Neural-network predictions.

[ML-r2SCAN+rVV10 with HSE06 band edges] film of cubic ScAuSn(110) on cubic SrZrO₃(110): conduction band offset Ec(ScAuSn) − Ec(SrZrO₃) = -0.6 eV
[ML-r2SCAN shifted to the HSE06 gap] monoclinic Ra₄Ca₁₂Ag₂Sn₃O₁₅ (C2/c): RI (long-wavelength limit) = 2.4
[ML-r2SCAN] Cu2PtHf (Fm-3m): T_vis of a 10 nm film = 38 %
[ML-r2SCAN] hexagonal Hf₃PdCu₂Zn₃ (P6̄2m): root mean square (RMS) electron velocity on the Fermi surface = 3.4 ×10⁵ m/s
[ML-r2SCAN+U] monoclinic Ca₂FeF₆ (P2₁/c): predicted slope of the minimum direct gap vs. ln(V/V0) = 0.1 eV
[ML-r2SCAN+rVV10] hexagonal ScNiRh₃Bi₃ (P6̄m2): cell volume per atom = 19 Å³ per atom
[ML-r2SCAN+rVV10] Bi2Ge2S5 (P-3m1): predicted dE_g/d ln V = 3.9 eV
[ML-r2SCAN+rVV10] monoclinic BePSb (C2): bulk modulus (K) = 64 GPa
[ML-r2SCAN] orthorhombic Tl₆MoSe₁₂ (Cmme): F_vib including zero-point energy at 200 K = -27 meV per atom
[ML-r2SCAN] tetragonal Pr₂Ni₂Au (P4/mbm): plasma frequency along the direction where it is lowest = 3.5 eV
[ML-r2SCAN] MoPo2 (P63/mmc): modulus of elasticity in tension = 53 GPa
[ML-r2SCAN] cubic NbPdCu₄ (F4̄3m): transverse acoustic velocity = 2.9 km/s